crystal; theory; remark; Young's modulus [GPa]
glassy Ge23Te35Se35S7; ML-r²SCAN+rVV10; a learned potential made the glass; 16.8
glassy (Ta2O5)0.294(TiO2)0.529(Nb2O5)0.176; ML-r²SCAN+rVV10; a learned potential made the glass; 92
glassy (ZnO)0.773(Ga2O3)0.117(Al2O3)0.061(In2O3)0.049; ML-r²SCAN+rVV10; a learned potential made the glass; 98
amorphous Nb74Bi26 oxide; ML-r²SCAN+rVV10; a learned potential made the glass; 62
amorphous Ge71Sn16Cu13 oxide; ML-r²SCAN+rVV10; a learned potential made the glass; 57
melt-quenched amorphous Co73B14P13; ML-r²SCAN; "a learned potential made the glass; the modulus is about 15% above a fully relaxed glass's"; 173
amorphous Hf43Si41Ba16 oxide; ML-r²SCAN+rVV10; a learned potential made the glass; 82
glassy (SnO2)0.701(P2O5)0.201(In2O3)0.097; ML-r²SCAN+rVV10; a learned potential made the glass; 89